Estimated by a model fitted to DFT

beta-silicon nitride, (Ti_Si–Naᵢ) defect complex / ML-estimated DFT-HSE06 / binding energy of the complex ((Ti_Si-Naᵢ)′ formed from Ti_Si′ + Naᵢ×, positive if bound) 1.6 eV